Surrogate-model predictions

Si3N4 (P63/m), Cd migration by the interstitial mechanism, β-phase, charge 0 by surrogate HSE -> migration barrier 0.1 eV
zinc-blende BN (F-43m), Ru_i migration, charge state +3 by ML-HSE -> migration barrier 2.82 eV
c-In2O3, S_O–V_O complex by ML-predicted HSE -> binding energy (positive if they attract) (between neutral defects) 0.46 eV
zinc-blende GaAs (F-43m), In_Ga–Fe_i complex by ML-estimated HSE -> binding energy (positive if they attract) (In_Ga(0) + Fe_i(0) → In_Ga–Fe_i(0)) 0.03 eV